According to ML-DFT (r2SCAN), orthorhombic CaMo₃O₆ (space group Immm) has an average linear thermal expansivity at room temperature of 6 ppm/°C. At the ML-r2SCAN, quasi-harmonic to first order level, M-fergusonite samarium tantalate shows an average linear CTE at room temperature (r2SCAN) of 9 ppm/°C. According to ML-r2SCAN+rVV10, monoclinic Al₃CuTe₃As₂ (space group Pc) has an average linear thermal expansivity at room temperature of 7 ppm/°C. According to ML-r2SCAN, quasi-harmonic to first order, monoclinic Zr₂₄Si₂SnGe₂₁ (space group Cm) has an average linear CTE at room temperature (r2SCAN) of 9 ppm/°C. At the ML-DFT (r2SCAN) level, triclinic Co₁₉Ge₁₂ (space group P1) shows an average linear thermal expansivity at room temperature of 13 ppm/°C. According to ML-r2SCAN, quasi-harmonic to first order, monoclinic MgSrLa₄Be₂O₁₀ (space group P2₁) has an average linear CTE at room temperature (r2SCAN) of 12 ppm/°C. According to ML-r2SCAN, quasi-harmonic to first order, rhombohedral InSb₃Ru₂O₁₀ (space group R3̄c) has an average linear CTE at room temperature (r2SCAN) of 5 ppm/°C. According to ML-DFT (r2SCAN), monoclinic HfScRu₃AuO₉ (space group C2/c) has an average linear thermal expansivity at room temperature of 4 ppm/°C. According to ML-DFT (r2SCAN), orthorhombic InC₂ (space group Immm) has an average linear thermal expansivity at room temperature of 12 ppm/°C. At the ML-r2SCAN+rVV10, quasi-harmonic to first order level, SnGeN2 (space group Pna21) shows an average linear CTE at room temperature (r2SCAN) of 6 ppm/°C. According to ML-r2SCAN, quasi-harmonic to first order, TiTa3N6 (space group Ia-3) has an average linear CTE at room temperature (r2SCAN) of 7 ppm/°C. According to ML-r2SCAN, quasi-harmonic to first order, hexagonal CuTa₄S₈ (space group P6₃/mmc) has an average linear CTE at room temperature (r2SCAN) of 12 ppm/°C.